| Crystal | Method | Remark | Young's modulus E [GPa] |
|---|---|---|---|
| amorphous SiO₂-Al₂O₃-ZnO (21.3 mol% ZnO and 18.3 mol% Al₂O₃, balance SiO₂) | ML-r2SCAN+rVV10 | a learned potential made the glass | 82 |
| amorphous Si28Ge27Se45 | ML-r2SCAN+rVV10 | a learned potential made the glass | 34.8 |
| amorphous Ti32W44Ta24 | ML-r2SCAN | a learned potential made the glass; the modulus is about 15% above a fully relaxed glass's | 143 |
| amorphous As₁₂S₅₀Se₃₈ | ML-r2SCAN+rVV10 | a learned potential made the glass | 11.0 |
| amorphous Ga₂O₃-TeO₂-ZnO (37.8 mol% ZnO and 22 mol% Ga₂O₃, balance TeO₂) | ML-r2SCAN+rVV10 | a learned potential made the glass | 66 |
| amorphous Co₂₆Cu₅₄P₂₀ | ML-r2SCAN | a learned potential made the glass; the modulus is about 15% above a fully relaxed glass's | 109 |
| amorphous Al₀.₈₂W₀.₁₈O₁.₇₇ | ML-r2SCAN+rVV10 | a learned potential made the glass | 120 |
| amorphous Ti72Zn11Ge10Ni7 oxide | ML-r2SCAN+rVV10 | a learned potential made the glass | 113 |
| amorphous P₂O₅-B₂O₃ (31 mol% B₂O₃, balance P₂O₅) | ML-r2SCAN+rVV10 | a learned potential made the glass | 51.6 |
| amorphous Ge₀.₇₂Al₀.₂₂B₀.₀₆OxNy (N/(N+O) = 0.05) | ML-r2SCAN+rVV10 | a learned potential made the glass | 61 |
| amorphous Ga₉Ge₂₂Te₆₉ | ML-r2SCAN+rVV10 | a learned potential made the glass | 22.3 |
| amorphous Ni₈₅P₁₅ | ML-r2SCAN | a learned potential made the glass; the modulus is about 15% above a fully relaxed glass's | 119 |
| amorphous C₂₈H₁₆Ta₈W₄₈ (2.066 g/cc) | ML-r2SCAN+rVV10 | a learned potential made the glass | 224 |
| amorphous H₀.₃₁C₀.₂₆B₀.₂₂N₀.₂₁ (2.721 g/cc) | ML-r2SCAN+rVV10 | a learned potential made the glass | 423 |
| amorphous La₀.₇₉Al₀.₂₁OxNy (N/(N+O) = 0.16) | ML-r2SCAN+rVV10 | a learned potential made the glass | 81 |
| amorphous Al₂O₃-PbO (40.8 mol% Al₂O₃, balance PbO) | ML-r2SCAN+rVV10 | a learned potential made the glass | 58 |
| amorphous In₂O₃-P₂O₅-ZrO₂-GeO₂ (27.3 mol% In₂O₃, 24.2 mol% P₂O₅ and 9.1 mol% GeO₂, balance ZrO₂) | ML-r2SCAN+rVV10 | a learned potential made the glass | 84 |
| amorphous SnO₂-ZrO₂-MgO-In₂O₃ (25.1 mol% ZrO₂, 25.1 mol% MgO and 4.7 mol% In₂O₃, balance SnO₂) | ML-r2SCAN+rVV10 | a learned potential made the glass | 128 |
| amorphous Zn43S34Te23 | ML-r2SCAN+rVV10 | a learned potential made the glass | 38.4 |
| amorphous B₁₅Co₇₅Ti₁₀ | ML-r2SCAN | a learned potential made the glass; the modulus is about 15% above a fully relaxed glass's | 168 |
| amorphous SiO₂-TiO₂-B₂O₃-MgO (17.1 mol% TiO₂, 8.6 mol% MgO and 7 mol% B₂O₃, balance SiO₂) | ML-r2SCAN+rVV10 | a learned potential made the glass | 62 |
| amorphous Se₈₃Sn₁₇ | ML-r2SCAN+rVV10 | a learned potential made the glass | 14.8 |
| amorphous La₂O₃-doped SnO₂ (19.8 mol% La₂O₃) | ML-r2SCAN+rVV10 | a learned potential made the glass | 104 |
| amorphous In₀.₅₃Sn₀.₄₁Zn₀.₀₆O₁.₆₇₅ | ML-r2SCAN+rVV10 | a learned potential made the glass | 116 |